Learned estimates of DFT results for real and hypothetical materials (not calculations):

Within ML-DFT-r2SCAN, a neutral Rh vacancy in SrCa9Mg3Rh25 in R3m (Rh-rich) is found to have a formation energy of 0.5 eV.
The neutral sulfur vacancy (V_S) in NaMoSeS in P-1 (S-rich) was studied in ML-DFT-r2SCAN, where its formation energy equals 3.6 eV.
Within ML-DFT-r2SCAN, the neutral oxygen vacancy (V_O) in Ba7Sr3Ta3PtO21 in Cmm2 (O-rich) is found to have a formation energy of 0.6 eV.
The neutral antimony vacancy (V_Sb) in Ta6Al2Sb in P4/ncc (Sb-rich) was studied in ML-DFT-r2SCAN, where its formation energy equals 3.1 eV.
Within ML-DFT-r2SCAN, the neutral nitrogen vacancy (V_N) in MgPb2GeN4 in Pmn21 (N-rich) is found to have a formation energy of 0.2 eV.
Within ML-r2SCAN+rVV10, the neutral sulfur vacancy (V_S) in Nd3S2 in R-3m (S-rich) is found to have a formation energy of 5.2 eV.
Within ML-DFT-r2SCAN, the neutral cobalt vacancy (V_Co) in W2CoFe3 in P21/m (Co-rich) is found to have a formation energy of 2.1 eV.
A neutral C vacancy in ZrTi4C5 in R-3m (C-rich) was studied in ML-DFT-r2SCAN, where its formation energy equals 0.4 eV.
Within ML-DFT-r2SCAN, a neutral Rh vacancy in Ta2GaMo2RhO14 in I-4 (Rh-rich) is found to have a formation energy of 4.2 eV.
The neutral nitrogen vacancy (V_N) in BaBeNH3 in Pnma (N-rich) was studied in ML-DFT-r2SCAN, where its formation energy equals 2.7 eV.
A neutral Sb vacancy in Sb3In in Cmcm (Sb-rich) was studied in ML-DFT-r2SCAN, where its formation energy equals 0.7 eV.
Within ML-DFT-r2SCAN, the neutral scandium vacancy (V_Sc) in ScAu2 in Fm-3m (Sc-rich) is found to have a formation energy of 3.2 eV.